Rough figures, taken from calculations and perturbed at random

Crystal  System  Theory  Neutral complex dissociation energy [eV]
wurtzite GaN  H at an interstitial site and the N_i defect side by side  approximate HSE06  3.31